The (10-13) facet of silicon sesquitelluride (P-31m, no. 162) was studied in ML-r2SCAN+rVV10, where its work function Φ equals 4.78 eV.
Within ML-r²SCAN, the (111) facet of VPd6Te (P4/mmm, no. 123) is found to have a work function Φ of 4.50 eV.
Within ML-r2SCAN+rVV10, the (110) facet of Fe3Ni (P42/n, no. 86) is found to have a work function Φ of 4.19 eV.
The (10-12) surface of Zr5As3N (P63/mcm) was studied in ML-r²SCAN, where its work function Φ equals 3.46 eV.
Within ML-r²SCAN, the (10-10) facet of CsPtAs (P63/mmc, no. 194) is found to have a work function Φ of 2.12 eV.
The (10-12) facet of Re5B7 (P63/mmc, no. 194) was studied in ML-r²SCAN, where its work function Φ equals 4.94 eV.
The (111) facet of Ti9Mn6PdN4 (P4/m, no. 83) was studied in ML-r²SCAN, where its work function Φ equals 3.72 eV.
The (001) facet of Nb10NiSi5 (I422, no. 97) was studied in ML-r²SCAN, where its work function Φ equals 4.07 eV.